Machine-learning estimates for known or invented materials (not first-principles results)

[an ML model of a dielectric-dependent hybrid + SOC] β-Al0.75Ga1.25O3/β-Al1.5In0.5O3 on β-AlGaO3(010) (remark: this method failed a lab check): valence band offset (first layer relative to the second layer) = 0.2 eV
[an ML model of a dielectric-dependent hybrid + SOC] SrTi₀.₇₅Zr₀.₂₅O₃/KNbO₃ interface, coherently strained to (001)-oriented KTaO₃ (remark: this method failed a lab check): valence band offset (first layer relative to the second layer) = -0.1 eV
[an ML model of a dielectric-dependent hybrid + SOC] KSb₀.₇₅Ta₀.₂₅O₃/Ag₀.₅K₀.₅NbO₃ interface, coherently strained to (001)-oriented BaSn₀.₅Ge₀.₅O₃ (remark: this method failed a lab check): valence band offset (first layer relative to the second layer) = -0.7 eV
[an ML model of a dielectric-dependent hybrid + SOC] β-Ga₂O₃/β-Ga₀.₅Al₁.₅O₃ interface, coherently strained to (010)-oriented β-Ga₂O₃ (remark: this method failed a lab check): valence band offset (first layer relative to the second layer) = 0.1 eV